Values estimated by a neural network for real and hypothetical materials (not simulated directly).

amorphous La71Ga29 oxide
functional: ML-DFT-r2SCAN
remark: a learned potential made the glass
formation energy per atom: -3.14 eV per atom

a-MgSiON (28.6 at.% Mg, 16.8 at.% Si, 39.3 at.% O and 15.3 at.% N)
functional: ML-DFT-r2SCAN
remark: a learned potential made the glass
formation energy per atom: -2.36 eV per atom